Surrogate-model predictions for materials that may not exist

Rb2ScPuS4 in P2/m / ML-r2SCAN+rVV10 / valence band DOS mass: 3.71 m₀
In5AgTe4Se4 in P-42m / ML-r2SCAN+rVV10 shifted to the HSE06 gap / ideal solar cell efficiency for a 0.5 μm thick absorber with direct absorption only: 28.5 %
PbRhNiLaAs in P4/nmm / ML-r2SCAN / reflectance at a wavelength of 450 nm: 43.8 %
MnRh3 in Pm-3n / ML-r2SCAN / K/μ: 2.15
Rh2ZrO5 in Pnma / ML-r2SCAN / CB1–CB2 separation: 0.03 eV
Y2LaCaSb4 in P2/m / ML-r2SCAN+rVV10 / bulk resistivity times mean free path along the axis where the product is largest: 40.3 ×10⁻¹⁶ Ω m²
SrAg3In in P4/nmm / ML-r2SCAN / Im ε_inter at ħω = 0.75 eV: 47.3
NpK2Br6 in Fm-3m / ML-r2SCAN+rVV10 shifted to the HSE06 gap / n∞: 1.80
Ge9WN10O6 in R3 / ML-r2SCAN+U / vibrational free energy F_vib at T = 298 K: 60 meV atom⁻¹
Sc7NiTe2Au in Imm2 / ML-r2SCAN / K/μ: 1.91
Hf2Ge2AsP3 in C2 / ML-r2SCAN + SOC / r2SCAN+SOC band gap: 0.15 eV
C9H9ClO in P2_1/c / ML-r2SCAN+rVV10 / splitting of the top two valence bands: 0.001 eV
AgCd2GaSe2S2 in Cm / ML-r2SCAN+rVV10 and r2SCAN / highest longitudinal piezoelectric coefficient g: 104 mV m/N
Be2Ge2AsP3 in C2, substitutional Al on the Be site / ML-HSE06 (remark: further charges may be stable) / (1+/0) CTL below the CBM: 0.05 eV
Ca2BaS3 in P-3m1 / ML-r2SCAN+rVV10 / atomization energy per atom with SOC: 5.05 eV atom⁻¹
Al2Cr4SiW4O23 in Pnma / ML-r2SCAN shifted to the HSE06 gap / birefringence at a wavelength of 589 nm: 0.045
HgRb3K2Sb3 in P3 / ML-r2SCAN+rVV10 / stiffness coefficient c11: 28 GPa
caesium nickel chloride in P6_3/mmc / ML-r2SCAN+U+rVV10 / DOS effective mass md* of the conduction band: 15.3 m₀
Ca3SnO in Pnma / ML-r2SCAN / vibrational free energy F_vib at T = 298 K: -14 meV atom⁻¹
SrScRh2Al in I-4m2 / ML-r2SCAN / resistivity–mean free path product (ρλ): 18.8 ×10⁻¹⁶ Ω m²
Hf5Cs8O2H2F30 in P-1 / ML-r2SCAN+rVV10 / CB1–CB2 separation: 0.16 eV
strontium metaphosphate(100) in P2_12_12_1 / ML-r2SCAN / filled surface-state level above Ev: 0.98 eV
Ba2SrMg9 in R-3m / ML-r2SCAN / stiffness coefficient c44: 13.0 GPa
SeTi3Sn2Sb6O24 in P1 / ML-HSE06 / birefringence Δn: 0.119